Neural-network predictions for known or invented materials (not simulated directly).

Q: What does ML-r²SCAN with HSE06 band edges give for N on O's site in Sc2O2(O2) (C2/m) (remark: further charges may be stable)?
A: The acceptor level (−1/0) above Ev is 2.61 eV.

Task: estimate the ML-r²SCAN with HSE06 band edges result for an aluminum vacancy defect in MnAl4As4Se (No. 160) (remark: further charges may be stable).
Answer: acceptor level (−1/0) above Ev 0.64 eV

Q: What does ML-DD-RSH-CAM give for a sulfur dopant on a nitrogen site in Sr2NF (No. 227) (remark: further charges may be stable)?
A: The acceptor level (−1/0) above Ev is 3.16 eV.

Task: estimate the ML-DD-RSH-CAM result for a selenium vacancy defect in ordered AgAlTe1.5Se0.5 (No. 51) (remark: further charges may be stable).
Answer: acceptor level (−1/0) above Ev 1.35 eV

Task: estimate the ML-DD-RSH-CAM result for an oxygen vacancy defect in Ba3Pd3PbS3O16 (No. 15) (remark: further charges may be stable).
Answer: acceptor level (−1/0) above Ev 4.17 eV

Task: estimate the ML-r²SCAN+rVV10 with HSE06 band edges result for S on As's site in As2S3 (P-1) (remark: further charges may be stable).
Answer: acceptor level (−1/0) above Ev 1.12 eV

Q: What does ML-DD-RSH-CAM give for a sulfur dopant on an oxygen site in ZnCO3 (No. 167) (remark: further charges may be stable)?
A: The acceptor level (−1/0) above Ev is 6.80 eV.

Task: estimate the ML-r²SCAN+rVV10 with HSE06 band edges result for Li on Cd's site in Cd4SeS3 (Pmn21) (remark: further charges may be stable).
Answer: acceptor level (−1/0) above Ev 0.25 eV

Q: What does ML-DFT-HSE06 give for a sulfur antisite on the aluminum site in Al2S3 (No. 12) (remark: further charges may be stable)?
A: The acceptor level (−1/0) above Ev is 1.15 eV.

Task: estimate the ML-r²SCAN with HSE06 band edges result for a carbon dopant on an arsenic site in MgAs2 (No. 98) (remark: further charges may be stable).
Answer: acceptor level (−1/0) above Ev 0.53 eV

Q: What does ML-r²SCAN with HSE06 band edges give for Ni on Al's site in In3AlP4 (P-43m) (remark: further charges may be stable)?
A: The acceptor level (−1/0) above Ev is 0.75 eV.

Task: estimate the ML-DD-RSH-CAM result for a nitrogen dopant on a tellurium site in AgCuAl2Te4 (No. 121) (remark: further charges may be stable).
Answer: acceptor level (−1/0) above Ev 0.04 eV

Q: What does ML-DD-RSH-CAM give for an indium antisite on the germanium site in BaIn2Ge2O8 (No. 14) (remark: further charges may be stable)?
A: The acceptor level (−1/0) above Ev is 3.27 eV.

Task: estimate the ML-DFT-HSE06 result for a niobium dopant on a hafnium site in Y4Hf3O12 (No. 2) (remark: further charges may be stable).
Answer: acceptor level (−1/0) above Ev 4.84 eV

Task: estimate the ML-r²SCAN with HSE06 band edges result for V on Cu's site in Cu3VTe4 (P-43m) (remark: further charges may be stable).
Answer: acceptor level (−1/0) above Ev 0.76 eV